Surrogate-model predictions

Formula & Functional & Remark & W$_{sep}$ [J m⁻²] \\
\hline
rhombohedral Y$_2$C(0001) deposited on cubic GaAs(110) & ML-r2SCAN+rVV10 & this method failed a lab check: work of separation & 2.14 \\